ML estimates for materials that may not exist:

When Ta4AlGe in I422 is calculated with ML-r2SCAN meta-GGA, the worst-axis resistivity scaling figure of merit ρ_0 × λ is 22.9 ×10⁻¹⁶ Ω m².
We ran ML-r2SCAN meta-GGA on LuCr2Zn4 in I4/mmm and found that its worst-axis resistivity scaling figure of merit ρ_0 × λ is 50 ×10⁻¹⁶ Ω m².
We ran ML-r2SCAN meta-GGA on CaMg2Rh in Cmcm and found that its worst-axis resistivity scaling figure of merit ρ_0 × λ is 19.0 ×10⁻¹⁶ Ω m².
We ran ML-r2SCAN meta-GGA on Ta24Si9Sn3Te8S12 in P2_1/m and found that its worst-axis resistivity scaling figure of merit ρ_0 × λ is 268 ×10⁻¹⁶ Ω m².
We ran ML-r2SCAN meta-GGA on Ba6Sb2P in P-62m and found that its worst-axis resistivity scaling figure of merit ρ_0 × λ is 114 ×10⁻¹⁶ Ω m².
When YRu4Mg6 in P-6m2 is calculated with ML-r2SCAN meta-GGA, the worst-axis resistivity scaling figure of merit ρ_0 × λ is 30.1 ×10⁻¹⁶ Ω m².
When BaSr15Tl2Pb in P4/mmm is calculated with ML-r2SCAN meta-GGA, the worst-axis resistivity scaling figure of merit ρ_0 × λ is 83 ×10⁻¹⁶ Ω m².
We ran ML-r2SCAN meta-GGA on Ba2DyMn4O8 in Cmmm and found that its worst-axis resistivity scaling figure of merit ρ_0 × λ is 410 ×10⁻¹⁶ Ω m².
When Co4CuPt3Au in I4/mmm is calculated with ML-r2SCAN meta-GGA, the worst-axis resistivity scaling figure of merit ρ_0 × λ is 13.3 ×10⁻¹⁶ Ω m².
When Zr7Ti3ZnCu2 in I4/mcm is calculated with ML-r2SCAN meta-GGA, the worst-axis resistivity scaling figure of merit ρ_0 × λ is 30.3 ×10⁻¹⁶ Ω m².
When Pd5Ag2Ge4 in P-1 is calculated with ML-r2SCAN meta-GGA, the worst-axis resistivity scaling figure of merit ρ_0 × λ is 25.2 ×10⁻¹⁶ Ω m².
We ran ML-r2SCAN meta-GGA on Ga8Ag9As3Pt25 in P-62m and found that its worst-axis resistivity scaling figure of merit ρ_0 × λ is 37.0 ×10⁻¹⁶ Ω m².
When LaVP3 in P63/mmc is calculated with ML-r2SCAN meta-GGA, the worst-axis resistivity scaling figure of merit ρ_0 × λ is 49.4 ×10⁻¹⁶ Ω m².
When Y3SbS2 in P-3m1 is calculated with ML-r2SCAN+rVV10, the worst-axis resistivity scaling figure of merit ρ_0 × λ is 32.2 ×10⁻¹⁶ Ω m².
We ran ML-r2SCAN meta-GGA on Zr5RuAu2 in P-4m2 and found that its worst-axis resistivity scaling figure of merit ρ_0 × λ is 20.5 ×10⁻¹⁶ Ω m².
When Ti3Fe2Zr in P4/mmm is calculated with ML-r2SCAN meta-GGA, the worst-axis resistivity scaling figure of merit ρ_0 × λ is 21.4 ×10⁻¹⁶ Ω m².
We ran ML-r2SCAN meta-GGA on Hf7Zr6Nb14AgAs9 in P2/m and found that its worst-axis resistivity scaling figure of merit ρ_0 × λ is 32.2 ×10⁻¹⁶ Ω m².
We ran ML-r2SCAN meta-GGA on ScMn2CSb in Cmcm and found that its worst-axis resistivity scaling figure of merit ρ_0 × λ is 66 ×10⁻¹⁶ Ω m².
We ran ML-r2SCAN meta-GGA on Sn6AgIn5 in Cmmm and found that its worst-axis resistivity scaling figure of merit ρ_0 × λ is 11.6 ×10⁻¹⁶ Ω m².
When La4RuIr in C2/c is calculated with ML-r2SCAN meta-GGA, the worst-axis resistivity scaling figure of merit ρ_0 × λ is 33.1 ×10⁻¹⁶ Ω m².
When In5Zr3N2 in Ibam is calculated with ML-r2SCAN meta-GGA, the worst-axis resistivity scaling figure of merit ρ_0 × λ is 42.0 ×10⁻¹⁶ Ω m².
When F2IrS6 in C2/m is calculated with ML-r2SCAN+rVV10, the worst-axis resistivity scaling figure of merit ρ_0 × λ is 191 ×10⁻¹⁶ Ω m².
When Ca6ZnCuPt8 in P-3m1 is calculated with ML-r2SCAN meta-GGA, the worst-axis resistivity scaling figure of merit ρ_0 × λ is 24.4 ×10⁻¹⁶ Ω m².
When La2Pd17 in R-3m is calculated with ML-r2SCAN meta-GGA, the worst-axis resistivity scaling figure of merit ρ_0 × λ is 19.1 ×10⁻¹⁶ Ω m².